# Predictions of a model fitted to DFT for real and hypothetical materials

According to ML-r2SCAN+rVV10 with HSE06 band edges, Fe on Co's site in CoAl2Se4 (space group I-4) (in the growth that favours it most) (remark: further charges may be stable) has a midgap formation energy of 0.31 eV. According to an ML model of the study of a defect (r2SCAN, against HSE06's band edges), oxygen-site nitrogen in monoclinic KPb₂IO₆ (space group No. 14) (remark: further charges may be stable) has a mid-gap defect formation energy in the most favourable chemical-potential limit of 3.90 eV. At the ML model of the study of a defect (r2SCAN+rVV10, against HSE06's band edges) level, magnesium-site silver in monoclinic Mg₃Se₂S (space group No. 9) (remark: further charges may be stable) shows a mid-gap defect formation energy in the most favourable chemical-potential limit of 0.64 eV. At the ML model of the study of a defect (r2SCAN+rVV10, against HSE06's band edges) level, silver-site strontium in tetragonal Ag₃InGa₂S₆ (space group No. 82) (remark: further charges may be stable) shows a mid-gap defect formation energy in the most favourable chemical-potential limit of 1.04 eV. At the ML-r2SCAN with HSE06 band edges level, interstitial oxygen in monoclinic LuMn₂NbO₈ (space group No. 10) (at the allowed chemical potentials that minimize its formation energy) (remark: further charges may be stable) shows a midgap formation energy of 2.75 eV. At the ML model of the study of a defect (r2SCAN, against HSE06's band edges) level, beryllium-site lithium in tetragonal AgBe₂InSe₄ (space group No. 82) (remark: further charges may be stable) shows a mid-gap defect formation energy in the most favourable chemical-potential limit of 0.06 eV. At the ML-r2SCAN with HSE06 band edges level, interstitial strontium in tetragonal Sr₂Ca₂Sb₆O₁₉ (space group No. 111) (at the allowed chemical potentials that minimize its formation energy) (remark: further charges may be stable) shows a midgap formation energy of -0.36 eV. According to ML-r2SCAN+rVV10 with HSE06 band edges, a hydrogen interstitial in cubic Zn₃BeTe₄ (space group No. 215) (at the allowed chemical potentials that minimize its formation energy) (remark: further charges may be stable) has a midgap formation energy of 1.63 eV. According to an ML model of the study of a defect (r2SCAN+rVV10, against HSE06's band edges), interstitial H in RbNbSBr4 (space group C2) (remark: further charges may be stable) has a mid-gap defect formation energy in the most favourable chemical-potential limit of 0.73 eV. At the ML model of the study of a defect (r2SCAN+rVV10, against HSE06's band edges, with one trapped carrier's self-interaction removed) level, Co on Te's site in Mg3HgTe4 (space group P-43m) (remark: further charges may be stable) shows a mid-gap defect formation energy in the most favourable chemical-potential limit of 3.16 eV. At the ML-r2SCAN+rVV10 with HSE06 band edges level, selenium-site bromine in monoclinic ordered Hf₀.₈₇₅Ti₀.₁₂₅Se₂ (space group No. 13) (at the allowed chemical potentials that minimize its formation energy) (remark: further charges may be stable) shows a midgap formation energy of -0.18 eV. According to an ML model of the study of a defect (r2SCAN, against HSE06's band edges), Ge on Te's site in Ba2Te3 (space group P-1) (remark: further charges may be stable) has a mid-gap defect formation energy in the most favourable chemical-potential limit of 2.08 eV. According to an ML model of the study of a defect (r2SCAN, against HSE06's band edges), germanium-site boron in monoclinic Be₂GaGe₂N₅ (space group No. 4) (remark: further charges may be stable) has a mid-gap defect formation energy in the most favourable chemical-potential limit of 1.37 eV. According to ML-r2SCAN+rVV10 with HSE06 band edges, As on S's site in Ag2CuAsS4 (space group Cmcm) (in the growth that favours it most) (remark: further charges may be stable) has a midgap formation energy of 1.46 eV. According to ML-r2SCAN with HSE06 band edges, the sulfur vacancy in orthorhombic Sm₂₁Ga₉Se₅S₄₂ (space group No. 36) (at the allowed chemical potentials that minimize its formation energy) (remark: further charges may be stable) has a midgap formation energy of 1.24 eV. According to ML-r2SCAN+rVV10 with HSE06 band edges, arsenic-site carbon in tetragonal ordered MgSn₀.₅Ge₀.₅As₂ (space group No. 82) (at the allowed chemical potentials that minimize its formation energy) (remark: further charges may be stable) has a midgap formation energy of 2.64 eV. According to ML-r2SCAN with HSE06 band edges, zinc on the barium site in tetragonal ordered BaCd₀.₅Zn₀.₅S₂ (space group No. 121) (at the allowed chemical potentials that minimize its formation energy) (remark: further charges may be stable) has a midgap formation energy of 1.37 eV. At the ML-r2SCAN with HSE06 band edges level, germanium-site indium in scheelite-type zirconium orthogermanate (at the allowed chemical potentials that minimize its formation energy) (remark: further charges may be stable) shows a midgap formation energy of 0.80 eV. According to ML-r2SCAN with HSE06 band edges, the zinc vacancy in monoclinic BaZn₂(SbO₄)₂ (space group No. 14) (at the allowed chemical potentials that minimize its formation energy) (remark: further charges may be stable) has a midgap formation energy of 3.75 eV. According to ML-r2SCAN+rVV10 with HSE06 band edges, selenium on the bismuth site in monoclinic BiSbSe₃ (space group No. 10) (at the allowed chemical potentials that minimize its formation energy) (remark: further charges may be stable) has a midgap formation energy of 0.84 eV. At the ML-r2SCAN+rVV10 with HSE06 band edges level, interstitial H in CsCdBr3 (space group P63/mmc) (in the growth that favours it most) (remark: further charges may be stable) shows a midgap formation energy of 1.88 eV. At the ML-r2SCAN with HSE06 band edges level, a lithium interstitial in monoclinic BaPt₂O₃ (space group No. 15) (at the allowed chemical potentials that minimize its formation energy) (remark: further charges may be stable) shows a midgap formation energy of 1.91 eV. At the ML model of the study of a defect (r2SCAN, against HSE06's band edges, with one trapped carrier's self-interaction removed) level, arsenic-site antimony in orthorhombic Si₂As₂O₇ (space group No. 43) (remark: further charges may be stable) shows a mid-gap defect formation energy in the most favourable chemical-potential limit of 0.76 eV. At the ML model of the study of a defect (r2SCAN, against HSE06's band edges) level, a hydrogen interstitial in rhombohedral ordered Cd₀.₂Mg₀.₈Te (space group No. 160) (remark: further charges may be stable) shows a mid-gap defect formation energy in the most favourable chemical-potential limit of 1.85 eV.